Estimated by a model fitted to DFT

wurtzite GaN in P63mc, complex of substitutional Ge on the Ga sublattice and interstitial Li | ML-HSE06 | neutral complex dissociation energy -0.47 eV
3C-SiC, 1NN complex of the Mo-on-C substitution with interstitial N | surrogate HSE06 | charge-neutral pair binding energy 1.58 eV